Machine-learning estimates, not calculations

According to surrogate r2SCAN+rVV10, P63/mcm Zr5Si3(10-10) on Pnma LaCrO3(001) (remark: this method failed a lab check: work of separation) has a work per unit area to separate the interface into two free surfaces of 3.3 J m-2.
At the surrogate r2SCAN+rVV10 level, trigonal PtS2(0001) on orthorhombic Y3TaO7(110) shows a work per unit area to separate the interface into two free surfaces of 0.7 J m-2.
According to surrogate r2SCAN+rVV10, P-3m1 Sc2C(0001) on P6/mmm YbSi2(10-11) has a work per unit area to separate the interface into two free surfaces of 2.2 J m-2.
At the surrogate r2SCAN+rVV10 level, orthorhombic TaNi3(010) on cubic Cu15Si4(100) shows a work per unit area to separate the interface into two free surfaces of 4.3 J m-2.